Output of a DFT surrogate for known or invented materials (not simulated directly).

Q: What does ML-HSE06 + spin-orbit coupling give for In0.75Al0.1875Ga0.0625As/Al0.3125Ga0.6875As0.375Sb0.625 on InP(001) (remark: this method failed a lab check)?
A: The VBO (In$_{0.75}$Al$_{0.1875}$Ga$_{0.0625}$As − Al$_{0.3125}$Ga$_{0.6875}$As$_{0.375}$Sb$_{0.625}$) is -0.4 eV.

Q: What does ML-HSE06 + spin-orbit coupling give for Hg0.625Cd0.375Te/Hg0.6875Cd0.3125Te on CdTe(001) (remark: this method failed a lab check)?
A: The VBO (Hg$_{0.625}$Cd$_{0.375}$Te − Hg$_{0.6875}$Cd$_{0.3125}$Te) is 0.0 eV.

Q: What does ML-HSE06 + spin-orbit coupling give for GaAs0.8125P0.1875/AlP on InP(110) (remark: this method failed a lab check)?
A: The VBO (GaAs$_{0.8125}$P$_{0.1875}$ − AlP) is 0.8 eV.

Task: estimate the ML-HSE06 + spin-orbit coupling result for a GaAs$_{0.375}$Sb$_{0.625}$/Al$_{0.875}$Ga$_{0.125}$As$_{0.3125}$P$_{0.6875}$ heterostructure grown on In$_{0.0625}$Ga$_{0.9375}$As(001) (remark: this method failed a lab check).
Answer: VBO (GaAs$_{0.375}$Sb$_{0.625}$ − Al$_{0.875}$Ga$_{0.125}$As$_{0.3125}$P$_{0.6875}$) 1.5 eV

Task: estimate the ML-HSE06 + spin-orbit coupling result for In0.25Ga0.75As/In0.375Al0.625As0.8125P0.1875 on InP(001) (remark: this method failed a lab check).
Answer: VBO (In$_{0.25}$Ga$_{0.75}$As − In$_{0.375}$Al$_{0.625}$As$_{0.8125}$P$_{0.1875}$) 0.4 eV

Q: What does ML-HSE06 + spin-orbit coupling give for a GaAs$_{0.9375}$P$_{0.0625}$/In$_{0.375}$Al$_{0.3125}$Ga$_{0.3125}$As heterostructure grown on ZnS(110) (remark: this method failed a lab check)?
A: The VBO (GaAs$_{0.9375}$P$_{0.0625}$ − In$_{0.375}$Al$_{0.3125}$Ga$_{0.3125}$As) is 0.0 eV.

Task: estimate the ML-HSE06 + spin-orbit coupling result for a Si$_{0.875}$Ge$_{0.125}$/Si$_{0.71875}$Ge$_{0.25}$Sn$_{0.03125}$ heterostructure grown on Si$_{0.25}$Ge$_{0.75}$(110) (remark: this method failed a lab check).
Answer: VBO (Si$_{0.875}$Ge$_{0.125}$ − Si$_{0.71875}$Ge$_{0.25}$Sn$_{0.03125}$) -0.1 eV

Q: What does ML-HSE06 + spin-orbit coupling give for an Al$_{0.0625}$Ga$_{0.9375}$As$_{0.5625}$Sb$_{0.4375}$/In$_{0.3125}$Al$_{0.6875}$P$_{0.5625}$Sb$_{0.4375}$ heterostructure grown on In$_{0.2325}$Ga$_{0.7675}$As(001) (remark: this method failed a lab check)?
A: The VBO (Al$_{0.0625}$Ga$_{0.9375}$As$_{0.5625}$Sb$_{0.4375}$ − In$_{0.3125}$Al$_{0.6875}$P$_{0.5625}$Sb$_{0.4375}$) is 0.4 eV.

Task: estimate the ML-HSE06 + spin-orbit coupling result for In0.6875Ga0.3125As/In0.25Al0.75As0.375Sb0.625 on In0.75Al0.25As(001) (remark: this method failed a lab check).
Answer: VBO (In$_{0.6875}$Ga$_{0.3125}$As − In$_{0.25}$Al$_{0.75}$As$_{0.375}$Sb$_{0.625}$) -0.2 eV

Task: estimate the ML-HSE06 + spin-orbit coupling result for In0.5Al0.5P/Hg0.3125Mg0.6875Se on AlAs0.9375P0.0625(001) (remark: this method failed a lab check).
Answer: VBO (In$_{0.5}$Al$_{0.5}$P − Hg$_{0.3125}$Mg$_{0.6875}$Se) 0.2 eV

Task: estimate the ML-HSE06 + spin-orbit coupling result for a Si$_{0.28125}$Ge$_{0.71875}$/Si$_{0.9375}$Sn$_{0.0625}$ heterostructure grown on Si$_{0.25}$Ge$_{0.75}$(001) (remark: this method failed a lab check).
Answer: VBO (Si$_{0.28125}$Ge$_{0.71875}$ − Si$_{0.9375}$Sn$_{0.0625}$) 0.3 eV

Q: What does ML-HSE06 + spin-orbit coupling give for an In$_{0.625}$Ga$_{0.375}$As/Al$_{0.625}$Ga$_{0.375}$As heterostructure grown on In$_{0.125}$Al$_{0.875}$As(001) (remark: this method failed a lab check)?
A: The VBO (In$_{0.625}$Ga$_{0.375}$As − Al$_{0.625}$Ga$_{0.375}$As) is 0.5 eV.